| Crystal | Method | Remark | Mass per unit volume [g cm⁻³] |
|---|---|---|---|
| amorphous Zr59Fe33Al8 oxynitride with 38% N | ML-r2SCAN+rVV10 | a learned potential made the glass | 5.4 |
| Co62P14Zr14B10 metallic glass | ML-DFT-r2SCAN | a learned potential made the glass | 7.7 |
| amorphous Zr49Ta32Si13Nb6 oxide | ML-r2SCAN+rVV10 | a learned potential made the glass | 5.8 |
| Co72P18Si10 metallic glass | ML-DFT-r2SCAN | a learned potential made the glass | 7.7 |